Learned estimates of DFT results for real and hypothetical materials (not simulated directly)

We ran ML-r2SCAN+rVV10 with HSE06 band edges on an YGe(001) (Cmcm) contact to GaN(110) (F-43m) (remark: this method failed a lab check) and found that its electron barrier height is 0.79 eV.
We ran ML-r2SCAN+rVV10 with HSE06 band edges on Pm-3m LuPd(110) on Cmc21 Si2N2O(010) (remark: this method failed a lab check) and found that its electron barrier height is 3.50 eV.